Ga2GeTe in I-42d, tetragonal by ML-r²SCAN => largest squared electromechanical coupling factor for thickness-shear vibration 2.3 %
CdSrRaAsP in Cmc2_1, orthorhombic by ML-r2SCAN+rVV10 and r2SCAN => largest squared electromechanical coupling factor for thickness-shear vibration 10.8 %
Ta6Ca2SrN12 in Cc, monoclinic by ML-r²SCAN => largest squared electromechanical coupling factor for thickness-shear vibration 11.0 %
Lu2Ca2O5 in Ima2, orthorhombic by ML-r²SCAN => largest squared electromechanical coupling factor for thickness-shear vibration 3.4 %
Cu2BeSnSe4 in I-4 by ML-r2SCAN+rVV10 and r2SCAN => largest squared electromechanical coupling factor for thickness-shear vibration 0.2 %
Mg2CoO4 in P4122 by ML-r2SCAN+U and HSE06 => largest squared electromechanical coupling factor for thickness-shear vibration 0.0 %
Al2Te2S in Cc, monoclinic by ML-r²SCAN => largest squared electromechanical coupling factor for thickness-shear vibration 1.7 %
Al2MgSe4 in I-4, tetragonal by ML-r2SCAN+rVV10 and r2SCAN => largest squared electromechanical coupling factor for thickness-shear vibration 2.0 %